Machine-learning estimates, not calculations

* monoclinic hafnium dioxide, P-W pair (P_Hf–W_Hf): estimated HSE06 binding energy Eb for neutral pair from neutral constituents (positive if bound) 0.4 eV
* monoclinic ZrO2 (space group P21/c), Be on Zr's site next to La on Zr's site: ML-predicted HSE06 binding energy Eb for (Be_Zr–La_Zr)^-3 from Be_Zr^-2 + La_Zr^-1 (positive if bound) 0.28 eV
* wurtzite gallium(III) nitride, Be-Mo pair (Be_Ga–Mo_Ga): ML-predicted HSE06 binding energy Eb for (Be_Ga–Mo_Ga)^+1 from Be_Ga^-1 + Mo_Ga^+2 (positive if bound) 1.01 eV
* 4H-silicon carbide, Be-N pair (Be_C–N_i): surrogate HSE06 binding energy Eb for neutral pair from neutral constituents (positive if bound) 3.08 eV